Estimates, from a fitted model

Columns: ML-estimated mean atomic volume [Å³ per atom]; ML-estimated rigidity modulus [GPa]; ML-estimated Debye temperature θ_D [K]
H<sub>14</sub>C<sub>6</sub>BrClO, 10.1 5.0 240
P2SiO4 [Fd-3m], 14.3 26.2 410
ErZn11.9Cu0.1, 15.7 53 350
ZrMn<sub>0.68</sub>Co<sub>0.32</sub>F<sub>6</sub>, 15.7 22.9 320
K<sub>3</sub>EuMo<sub>3</sub>O<sub>12</sub> [Pc], 17.2 18.7 280
HoAl<sub>12</sub>, 17.8 42.9 430
Mo<sub>2</sub>CCl<sub>8</sub>, 25 8.2 180
Ba<sub>2</sub>CoAs<sub>2</sub>O<sub>8</sub>, 15.7 30.6 330
TaWBr<sub>3</sub>O<sub>3</sub>, 21 21.9 190
Sc<sub>5</sub>Ca<sub>2</sub>BrO<sub>9</sub>, 12.8 74 570
Na<sub>4</sub>CrC<sub>8</sub>S<sub>6</sub>O<sub>10</sub>, 17.7 9.6 270
Co<sub>0.0375</sub>Ni<sub>0.2125</sub>TiS<sub>2</sub>, 17.5 44.0 410
Rb8MgMn2C2N2O6, 21 13.8 220
Ca<sub>2</sub>In<sub>2</sub>O<sub>5</sub>, 14.1 47.4 400
Cr<sub>2</sub>S<sub>6</sub>W [P4<sub>2</sub>/mnm], 17.8 38.8 320
K2P2WCoO10, 14.0 28.7 360
K9Al2As3O15, 16.4 20.0 330
Ca<sub>2</sub>CuO<sub>2</sub>I<sub>2</sub>, 22 20.1 210
CsV<sub>8</sub>H<sub>6</sub>IF<sub>8</sub>, 12.9 30.9 340
LiCuF3, 10.2 32.1 420
Sr<sub>2</sub>LiB<sub>4</sub>FeS<sub>10</sub>, 19.1 20.1 310
KSr<sub>4</sub>Sm<sub>3</sub>O<sub>9</sub> [Ama2], 16.8 52 380
ZrAu<sub>2</sub>, 18.3 45.9 220
Mg<sub>2</sub>PdF<sub>6</sub>, 11.9 43.0 470